a-Sr0.6Be0.4O/Si interface by ML-r²SCAN with hybrid band edges (remark: a learned potential made the glass; this method failed a lab check) → conduction band discontinuity ΔE_c (positive if higher in Sr0.6Be0.4O1) 1.43 eV